titanium palladium phosphide Ti3Pd4P4 (space group #71) by ML-r²SCAN -> interband ε2 (2 eV) 20.8
Ag4AlB3La2 (space group #115) by ML-r²SCAN -> interband ε2 (2 eV) 13.1
Ac2Al3PdSn2Ti (space group #38) by ML-r²SCAN -> interband ε2 (2 eV) 22.7
Ag6Al7Ca5Ga6La6Mg12 (space group #129) by ML-r²SCAN -> interband ε2 (2 eV) 21.1